Estimates, from a fitted model

# ML-estimated band gap [electron volts]; ML-estimated Debye temperature θ_D [K]; ML-estimated thermal conductivity k [W/mK]; ML-estimated polycrystalline shear modulus [GPa]
Sr3GeBi1.6Sb0.4Se8 | 1.06, 196, 0.41, 19.2
GaP0.56Sb0.44 (F-43m, #216) | 1.44, 344, 12, 43.9
Ag5I0.9Cl0.1O6 | 1.47, 211, 1.0, 17.9
RhCl0.09Br2.91 | 1.45, 159, 1.3, 12.6
Ge0.97Sn0.03S | 1.56, 267, 1.6, 21.3
zinc tungsten oxide (Zn3WO6) (R3, #146) | 3.47, 392, 2.6, 54
Ba2HgS4.97O0.03 | 2.41, 192, 0.72, 16.6
barium ytterbium zinc oxide (BaYb2ZnO5) | 3.75, 365, 2.7, 60